# Properties predicted by machine learning

When orthorhombic Cr2CaBaO8 (space group Amm2) is calculated with ML-HSE06 hybrid DFT, the high-frequency dielectric constant is 3.16.

We ran ML-HSE06 hybrid DFT on monoclinic La4Na2O7 (space group C2/c) and found that its high-frequency dielectric constant is 3.58.

When rhombohedral Pb6Ga2InScO12 (space group R3m) is calculated with ML-HSE06 hybrid DFT, the high-frequency dielectric constant is 5.08.

We ran ML-r²SCAN and r²SCAN+rVV10 on triclinic Al3ScNa9K3P8 (space group P-1) and found that its high-frequency dielectric constant is 5.64.

We ran ML-r²SCAN+U and HSE06 on monoclinic SrVO5As (space group C2/c) and found that its high-frequency dielectric constant is 3.99.

When monoclinic In5Sb3S3 (space group Cm) is calculated with ML-r2SCAN meta-GGA, the high-frequency dielectric constant ε∞ (r2SCAN) is 9.8.

We ran ML-HSE06 hybrid DFT on scheelite-type LuAsO4 and found that its high-frequency dielectric constant is 3.59.

When C9H16B9NO (space group P-1) is calculated with ML-r2SCAN meta-GGA, the high-frequency dielectric constant ε∞ (r2SCAN) is 2.84.

We ran ML-r2SCAN meta-GGA on orthorhombic WZnSr2N4 (space group Pmn21) and found that its high-frequency dielectric constant is 5.27.

When rhombohedral Cu3Nb4LaCa8O24 (space group R3) is calculated with ML-r2SCAN meta-GGA, the high-frequency dielectric constant is 6.52.

When BaSrGaRuO6 (space group C2) is calculated with ML-r²SCAN and PBEsol, the high-frequency dielectric constant is 8.1.

We ran ML-HSE06 hybrid DFT on orthorhombic PbB4S7 (space group Pmn21) and found that its high-frequency dielectric constant is 6.67.

We ran ML-r2SCAN meta-GGA on MgCd2Sc2As2Se2S (space group Imm2) and found that its high-frequency dielectric constant ε∞ (r2SCAN) is 8.8.

When Sr2Y2O5 (space group Cmce) is calculated with ML-DFT (PBEsol), the high-frequency dielectric constant is 4.41.

We ran ML-HSE06 hybrid DFT on GdDyH18C12O18 (space group Cc) and found that its high-frequency dielectric constant is 2.60.

We ran ML-r2SCAN meta-GGA on monoclinic Sc2Ge2O7 (space group C2/m) and found that its high-frequency dielectric constant is 3.57.